Estimated by a model fitted to DFT

- Sc2Si2O7(110) with an In(101) overlayer: ML-r2SCAN+rVV10 (remark: this method failed a lab check: a work of adhesion's change between two substrates) work of separation 0.42 J/m^2
- TiSi(001) with a Pt(111) overlayer: ML-r2SCAN+rVV10 (remark: this method has passed no lab check, and failed one on pairs that react) work of separation 4.68 J/m^2
- film of zinc-blende BeTe(100) on stannite Ag2ZnSnS4(001): ML-r2SCAN+rVV10 work of separation 1.6 J/m^2
- film of α-Ta(110) on bcc Na(100): ML-r2SCAN+rVV10 work of separation 1.18 J/m^2